These calculated values have been blurred a little, so none is exact.

Question: For the copper-magnesium pair (Cu_Ga–Mg_Ga) in AsGa, what is the E(-3/-2) - E_VBM in approximate r2SCAN? Answer: about 0.7 eV.
Note that the approximate r2SCAN E(-2/0) - E_VBM for the aluminum-hydrogen pair (Al_Hf–H_i) in HfO2 (Pca21) is about 3.56 eV.
The approximate PBE0 value of the E(+3/+4) - E_VBM for the nitrogen-nitrogen pair (N_O–N_O) in corundum (Al2O3) (remark: N_O–N_O(+4) may not be converged; the host may rearrange around N_O–N_O(+3); the host may rearrange around N_O–N_O(+4)) is 1.10 eV.
Density functional theory with approximate r2SCAN puts the E(-1/0) - E_VBM for an oxygen divacancy (Vac_O–Vac_O) in α-Al2O3 at about 6.3 eV.
For a system consisting of As on Si's site next to a vacancy of O in alpha-quartz SiO2 (P3221) (remark: at or just beyond a band edge in HSE06), the approximate HSE06 E(-2/-1) - E_VBM is about 8.01 eV.
For the strontium-vacancy pair (Sr_Zr–Vac_O) in m-O2Zr, the approximate r2SCAN E(-2/-1) - E_VBM is about 4.39 eV.
Modelling the carbon-tin pair (C_O–Sn_Hf) in monoclinic HfO2 (P21/c) with approximate HSE06, one finds that the E(+2/+4) - E_VBM is about 2.14 eV.
The approximate r2SCAN E(-2/0) - E_VBM for the oxygen-oxygen pair (O_N–O_N) in β-N4Si3 (remark: the host may rearrange around O_N–O_N(-2)) is 3.50 eV.
Applied to the lithium-hydrogen pair (Li_Mg–H_i) in MgO, approximate HSE06 gives the E(-2/0) - E_VBM as 5.94 eV.
The approximate HSE06 E(0/+1) - E_VBM for the arsenic-vacancy pair (As_Si–Vac_Si) in zinc-blende Si0.5Ge0.5 (alloy in an ordered configuration) (remark: As_Si–v_Si(+1) can rearrange into a lower defect; As_Si–v_Si(0) can rearrange into a lower defect) is about 0.07 eV.
Note that the approximate PBE0 E(-1/0) - E_VBM for the sulfur-scandium pair (S_N–Sc_Al) in AlN (remark: at or just beyond a band edge in HSE06) is about 6.14 eV.
In approximate PBE0, the E(-1/0) - E_VBM associated with the oxygen-vacancy pair (O_N–Vac_Si) in sinoite (N2OSi2) (remark: O_N–v_Si can rearrange into a lower defect) is about 2.6 eV.
